Crystal	Space group	System	Method	Result
Er2Hf2O7 (erbium hafnate)	C2/m	-	ML-r2SCAN	direction-averaged phonon thermal conductivity of the isotopically pure crystal at 300 K from the Boltzmann transport equation with r2SCAN 5 W/m·K
Be2AlGa12Sb3Ir18	P1	(1-10) surface	ML-r2SCAN	work function Φ 4.9 eV